Surrogate-model predictions

ML-predicted r2SCAN+rVV10 gives tetragonal Ir3Si(001) grown on orthorhombic TiSi(110) a work of separation (WoS) of 4.74 J/m2.